Estimates, from a fitted model

Columns: ML-estimated characteristic Debye temperature [K]; ML-estimated melting point [kelvin]; ML-estimated bulk modulus K [GPa]; ML-estimated formation enthalpy [eV/at.]
Co0.17Pt0.83: 260 1700 260 -0.04
YAuNi: 240 1500 111 -0.60
Y3GeN: 380 2200 100 -1.25
Sc0.86Ti0.14Al3: 580 1600 91 -0.46
YMgSn: 290 1600 59 -0.65
Cd4Cu2O7: 330 1300 135 -1.01
BiIrPt: 210 1400 180 -0.04
ZrTeAs: 320 1700 89 -1.00